ML-HSE06+D3 gives a neutral Se vacancy in Bi2Ge2Se5 (space group P-3m1) (Se-rich) a defect formation energy of 1.76 eV.

ML-r²SCAN predicts that a neutral N vacancy defect in Ti2Sr3N5 (space group P3121, No. 152) (N-rich growth conditions) has a defect formation energy of 0.37 eV.